Machine-learning estimates, not calculations

A complex of lutetium at a gallium site and a manganese atom at an interstitial site in wurtzite GaN (P63mc) was studied in ML-predicted HSE06, where its binding energy when E_F lies at the conduction band's bottom equals 0.27 eV. Sb occupying one Sc site immediately neighbouring the Ba_Sc substitutional defect in cubic Sc2O3 (Ia-3) was studied in surrogate HSE06, where its binding energy with pair and constituents neutral equals 2.28 eV. Within ML-HSE06, the Ca_Si substitutional defect in the first coordination shell of B at a site normally held by Si in ZrSiO4 (I41/amd) is found to have a binding energy (positive if they attract) (B_Si(+1) + Ca_Si(+1) → B_Si–Ca_Si(+2)) of 1.44 eV. Beryllium on the tin site paired with a Si_Sn substitution in cassiterite (SnO2) was studied in ML-predicted HSE06 (remark: shallow levels aren't counted), where its CBM-referenced depth of ε(+2/+1) equals 2.51 eV.